Task: estimate the ML-HSE result for non-crystalline Ti-Mg-La-Si-O (cation ratio Ti:Mg:La:Si = 59:31:6:4) (remark: a learned potential made the glass).
Answer: estimated gap with tail states 4.20 eV

Q: What does ML-HSE give for non-crystalline Se-Te-Ge (38 at.% Te and 17 at.% Ge, balance Se) (remark: a learned potential made the glass)?
A: The estimated gap without tail states is 1.72 eV.

Task: estimate the ML-r2SCAN+D3 result for non-crystalline Se-Ga-Sb (32 at.% Ga and 8 at.% Sb, balance Se) (remark: a learned potential made the glass).
Answer: estimated gap without tail states 1.89 eV

Task: estimate the ML-r²SCAN result for amorphous La48As37Ta15 oxide (remark: a learned potential made the glass).
Answer: estimated gap with tail states 3.94 eV